Output of a DFT surrogate (not first-principles results)

Crystal; Space group; Method; Conduction-band effective mass [m_e]
MnCs2Se2; P2/m; ML-r2SCAN+rVV10; 0.43
TlFrSb; C2/m; ML-r2SCAN+rVV10; 0.32
ErLa3KI3O5; Pc; ML-r²SCAN; 2.06
HfSr4N4; C2/m; ML-r²SCAN; 0.40
P10H14CdN4O4; P-1; ML-r2SCAN+rVV10; 3.1
CdTl2Ge2P2I2O18; P-1; ML-r²SCAN; 1.02
In2TlI3; P-3m1; ML-r2SCAN+rVV10; 0.29
MnBiK3O6; I4/mmm; ML-r2SCAN+U; 0.90
Bi3TlSi6O18; P3; ML-r²SCAN; 1.35
PbSe2; Pa-3; ML-r2SCAN+rVV10; 0.90
C14H17ClO3S; P21; ML-r2SCAN+rVV10; 7.4
Sc4Y7SbN12; P3m1; ML-r2SCAN, without spin-orbit coupling, over all directions; 0.48
NiCsPF6; P-1; ML-r2SCAN+U; 23.4
Mn4Co2MgO12; P1; ML-r2SCAN+U+rVV10; 2.26
Te4Ru2Pb3O18; P4/mnc; ML-r2SCAN+rVV10; 4.9
Ge20H14OSe; P21/m; ML-r2SCAN+rVV10; 0.40
NF3; R3m; ML-r²SCAN; 1.30
TiH4CsN3; Pnma; ML-r2SCAN+rVV10; 1.77
Hg3GeS2F6; P-3m1; ML-r2SCAN+rVV10; 0.60
AlRb3O3; P21/c; ML-r²SCAN; 0.43
Ca3EuSc3Tl4Cl21; Cc; ML-r2SCAN+rVV10; 5.5
Ce3Li2Na9H4O18; Imm2; ML-r²SCAN; 30
C26H34Br2N6Ni; P1; ML-r2SCAN+rVV10; 17.6
CdAg2At2Br2; Ama2; ML-r2SCAN+rVV10; 0.222
Ca3B2BrClO5; P212121; ML-r²SCAN; 0.53
Nb2Ba2O7; Cmcm; ML-r²SCAN; 1.11
Sn13H15N3O2S; P-1; ML-r2SCAN+rVV10; 0.76
FeTlCuCl6; P312; ML-r2SCAN+rVV10; 6.6
AlZnMn(AsO4)2(OH)·H2O; P1; ML-r2SCAN+U; 0.45
IrCr7O12; P1; ML-r2SCAN+U; 7.4
ZnK3Br5; I4/mcm; ML-r2SCAN+rVV10; 0.39
Mo4Cs5O14F; C2/c; ML-r²SCAN; 16.7